Surrogate-model predictions

{"formula": "4H-SiC", "sg": "P63mc", "case": "Ti_Si substitutional defect as a nearest neighbour of As substituting for C", "xc": "ML-predicted HSE06", "remark": "shallow levels aren't counted", "transition level below conduction band (+1/0) [eV]": 0.8}